Estimated by a model fitted to DFT

{"formula": "HfO2", "sg": "Pca21", "case": "Y on Hf's site next to interstitial F", "xc": "ML-predicted HSE06", "association energy (energy cost of separating the pair) for Y_Hf′ + F_i^{•} -> (Y_Hf–F_i)^{×} [eV]": 0.88}
{"formula": "4H-silicon carbide", "case": "Ru_Si–Ti_Si", "xc": "surrogate HSE06", "association energy (energy cost of separating the pair) for p-type limit, EF = Ev [eV]": 0.11}